Wherever a method is named below, the value is a machine-learned estimate of what it would give, not a calculation or measurement. Some random noise has been added.

The segregation energy (energy change on moving the dopant from inside the semiconductor to its most stable interface site) for antimony on a host lattice site placed at the LaPt$_5$ (relaxed from COD 1523073)-on-Ge(111) interface (remark: an idealized interface), according to estimated r2SCAN meta-GGA, is -1.20 eV.
We consider the platinum interstitial placed at the Ti$_3$Cu$_4$ (relaxed from COD 1525233)-on-Si(110) interface (remark: an idealized interface), for which the estimated r2SCAN meta-GGA best-site segregation energy is -2.8 eV.
Estimated r2SCAN meta-GGA | an extra sodium atom between lattice sites sitting between the NiGe (MnP type) film and the Si(100) surface (remark: an idealized interface) | segregation energy (best interface site versus semiconductor bulk, negative values favour pile-up) | about -1.6 eV
In the case of aluminum occupying one Ge site sitting between the Ir$_2$Si film and the Ge(111) surface (remark: an idealized interface), the interface segregation energy (referenced to the dopant inside the semiconductor, negative if the best interface site attracts it) from estimated r2SCAN meta-GGA is -0.9 eV.
Q: What is the estimated r2SCAN meta-GGA segregation energy per atom (most stable interface position minus a position inside the semiconductor) for indium at a site normally held by Si where amorphous B$_{0.9}$Hf$_{0.1}$O$_{1.55}$ meets Si(100) (remark: an idealized interface; a learned potential made the glass)? A: -0.2 eV.
Estimated r2SCAN meta-GGA | an extra tungsten atom between lattice sites at the Si(110) face beneath a layer of La (remark: an idealized interface) | segregation energy (minimum dopant energy over interface sites minus its energy within the semiconductor) | -2.5 eV
We consider an extra scandium atom between lattice sites sitting between the V$_3$Si film and the SiGe(100) surface (remark: an idealized interface), for which the estimated r2SCAN meta-GGA energy of segregation (dopant at the optimal interface site minus dopant in the semiconductor) is -1.9 eV.
Density functional theory with estimated r2SCAN meta-GGA puts the dopant segregation energy for the Ti$_2$Pd (relaxed from COD 1522585)/SiGe(100) interface with one aluminum atom in place of a host Si atom (remark: an idealized interface) at -0.9 eV.
For a single lithium interstitial at the interface of Sc$_3$RuC$_4$ (relaxed from COD 4302610) on Si(110) (remark: an idealized interface), we find the estimated r2SCAN meta-GGA segregation energy (dopant energy at the best interface site minus that inside the semiconductor) to be -0.7 eV.
Within estimated r2SCAN meta-GGA, the solute segregation energy (energy with the dopant at its preferred interface site less that with it in the semiconductor) for the Sn_Si substitutional defect at the boundary between Si(110) and a film of Sr (remark: an idealized interface) comes to -0.9 eV.
Question: For an extra cobalt atom between lattice sites at the buried interface of amorphous Tb$_2$O$_3$-covered Si(100) (remark: an idealized interface; a learned potential made the glass), what is the segregation energy (negative when the best interface site is more stable than a site inside the semiconductor) in estimated r2SCAN meta-GGA? Answer: -1.1 eV.
The estimated r2SCAN meta-GGA dopant segregation energy (best interface site relative to the semiconductor interior, negative if the interface is preferred) for carbon substituting for Si at an interface site in the Sr/Si(111) stack (remark: an idealized interface) is -0.2 eV.
The estimated r2SCAN meta-GGA data give the energy of segregation (dopant at the optimal interface site minus dopant in the semiconductor) for one cobalt atom in an interstitial position where Mo$_3$Ge meets Si(100) (remark: an idealized interface) as -2.33 eV.
